Machine-learning estimates, not calculations

We ran ML-r2SCAN+rVV10 on Pm-3m TlCl(110) on a P-43m Cu3TaS4(110) substrate and found that its separation work is 0.67 J m-2.